Estimates from a network trained on simulations for materials that may not exist

Within ML-r²SCAN, Pd<sub>4</sub>InAs<sub>3</sub> (Imm2) is found to have an interband ε2 (2 eV) of 19.2. La<sub>3</sub>Cu<sub>2</sub>Al<sub>7</sub> (R-3m) was studied in ML-r²SCAN, where its interband ε2 (2 eV) equals 31.3. Within ML-r²SCAN, Ti<sub>4</sub>Mn<sub>2</sub>AlMoC<sub>6</sub> (Fmmm) is found to have an interband ε2 (2 eV) of 19.7. Within ML-r²SCAN, Ca8Ag2Sn (C2/m) is found to have an interband ε2 (2 eV) of 9.6. Mg5RhGe (P4/mmm) was studied in ML-r²SCAN, where its interband ε2 (2 eV) equals 18.0. O<sub>2</sub>Pt<sub>2</sub>Ge (Fdd2) was studied in ML-r²SCAN, where its interband ε2 (2 eV) equals 9.4. Within ML-r²SCAN, CaCo2Sn9 (P6/mmm) is found to have an interband ε2 (2 eV) of 33.7. Ti<sub>5</sub>PtSb<sub>3</sub> (P6<sub>3</sub>/mcm) was studied in ML-r²SCAN, where its interband ε2 (2 eV) equals 17.1. Mn<sub>4</sub>As<sub>3</sub> (I-43d) was studied in ML-r²SCAN, where its interband ε2 (2 eV) equals 14.7. Ni2Pd11Sn3 (P4/mmm) was studied in ML-r²SCAN, where its interband ε2 (2 eV) equals 21.2. Within ML-r²SCAN, Mg<sub>10</sub>Zn<sub>2</sub>Rh<sub>3</sub> (R-3m) is found to have an interband ε2 (2 eV) of 15.7. Y<sub>2</sub>TiIr<sub>3</sub>P<sub>4</sub> (P-4m2) was studied in ML-r²SCAN, where its interband ε2 (2 eV) equals 14.5. Within ML-r²SCAN, Zr2NiSn (P42/mcm) is found to have an interband ε2 (2 eV) of 16.7. AlPdPtAu (P4/nmm) was studied in ML-r²SCAN, where its interband ε2 (2 eV) equals 13.8. Pd<sub>5</sub>Ga<sub>2</sub>Nb<sub>2</sub> (P-1) was studied in ML-r²SCAN, where its interband ε2 (2 eV) equals 22.3. Within ML-r²SCAN, Y<sub>3</sub>Mg<sub>3</sub>ZrSc<sub>2</sub>B<sub>6</sub>Rh<sub>6</sub> (P4/mmm) is found to have an interband ε2 (2 eV) of 16.4.